Machine-learning estimates, not calculations

formula, space group, case, method, remark, result
α-Al2O3, -, B on Al's site next to Zn on Al's site, surrogate HSE06, shallow levels aren't counted, ε(+1/0) − E_V 0.77 eV
InGaZnO4, P2/m, "Sr_In substitutional defect adjacent to Nb on the In sublattice, an ordered alloy", ML-HSE06, -, complex binding energy with E_F at mid-gap 0.83 eV
elemental silicon (Si), -, defect pair of vanadium at an interstitial site and a substitutional Ba dopant, estimated DFT-HSE06, shallow levels aren't counted, (0/-) CTL above the VBM 1.07 eV
wurtzite AlN, -, boron in place of one aluminum atom next to an O_i interstitial, ML-predicted HSE06, -, "energy lowering upon pairing, B_Al(0) + O_i(-2) → B_Al–O_i(-2) 0.39 eV"
HfO2, Pca21, Cr_i defect immediately neighbouring interstitial O, ML-predicted HSE06, -, binding energy of the pair in charge state -1 0.75 eV
tetragonal GeO2, -, Mo occupying one Ge site as a nearest neighbour of one Ca atom in place of a host Ge atom, ML-estimated HSE06, shallow levels aren't counted, location of ε(+2/+1) above the valence band edge 0.24 eV
diamond (carbon), -, substitutional Si next to an interstitial vanadium atom, surrogate HSE06 hybrid DFT, shallow levels aren't counted, transition level above valence band (0/-1) 4.37 eV
diamond-cubic Ge, Fd3̄m, substitutional vanadium impurity neighboring a Na interstitial, surrogate HSE06, -, binding energy (positive if they attract) (vanadium_Ge(-1) + Na_i(+1) → vanadium_Ge–Na_i(0)) 0.58 eV
SiC, F-43m, "Ta migration by the vacancy mechanism, 3C, on Si's site, paired with a vacancy of Si, charge +4", ML-predicted r2SCAN, -, long-range migration barrier 5.04 eV
monoclinic ZrO2, P21/c, F_O-Si_O pair, ML-HSE06, -, binding energy (positive if they attract) (F_O(+1) + Si_O(-2) → F_O–Si_O(-1)) 0.72 eV
bixbyite Sc2O3, -, W substituting for Sc beside substitutional P on the Sc sublattice, ML-HSE06, -, fixed-charge binding energy (q = -3) 1.38 eV
HfZrO4, Pc, "complex of one N atom in an interstitial position and the Lu-on-Zr substitution at nearest-neighbour separation, an ordered alloy", surrogate HSE06, -, charge-neutral pair binding energy 2.32 eV
ZnS, -, "mobile interstitial Co carrying total charge +1, zinc-blende", ML-predicted r2SCAN, -, kinetic barrier to long-range diffusion 0.62 eV
bixbyite In2O3, -, carbon in place of one oxygen atom next to sulfur at an oxygen site, ML-HSE06, shallow levels aren't counted, CBM-referenced depth of ε(+6/+4) 1.41 eV
GaAs, -, "interstitial vanadium diffusion, 1+ charge state", estimated r2SCAN meta-GGA, -, migration barrier 0.93 eV
YOF, -, "Fe_Y + V_Y complex in the +2 charge state, rhombohedral", surrogate r2SCAN, -, migration energy 3.52 eV
zinc-blende BAs, -, extra Li atom between lattice sites directly beside F substituting for As, ML-estimated HSE06, -, pair binding energy (F_As(0) + Li_i(+1) → F_As–Li_i(+1)) 0.83 eV
alpha-quartz SiO2, P3221, Al atom occupying a Si site paired with interstitial Li, ML-estimated HSE06, shallow levels aren't counted, transition level above valence band (+1/0) 0.31 eV
tungstenite (WS2), P63/mmc, substitutional lanthanum on the tungsten sublattice paired with molybdenum in place of one tungsten atom, estimated HSE06, -, "energy lowering upon pairing, La_W(0) + Mo_W(0) → La_W–Mo_W(0) 0.03 eV"
rhombohedral LaAlO3, R-3c, 1NN complex of the Mg_Al substitutional defect with Cd at a site normally held by La, estimated HSE06, shallow levels aren't counted, location of ε(0/-1) above the valence band edge 0.66 eV
zinc-blende InP, -, nearest-neighbor pair of a vacancy on the P site and a F atom occupying a P site, ML-HSE06, -, neutral-state association energy 1.04 eV
wurtzite ZnO, -, As occupying one O site with one K atom in an interstitial position as its nearest neighbour, ML-HSE06, shallow levels aren't counted, E(+1/0) − E_VBM 1.09 eV
tetragonal SnO, -, substitutional Si on the Sn site with the V_Sn defect as its nearest neighbour, ML-estimated HSE06, -, binding energy (positive if they attract) (Si_Sn(0) + v_Sn(-2) + 2 h⁺ → Si_Sn–v_Sn(0)) 0.5 eV
Ta, -, "K_Ta–V_Ta pair, bcc", ML-estimated r2SCAN, -, diffusion barrier 1.39 eV